| Compound | Theory | Remark | Electron barrier [eV] |
|---|---|---|---|
| Pb(111)–1L GeS interface | ML-r2SCAN+rVV10 with HSE06 band edges | this method failed a lab check | 0.83 |
| AuIn2(111)–1L WSi2N4 interface | ML-r2SCAN+rVV10 with HSE06 band edges | this method failed a lab check | 0.87 |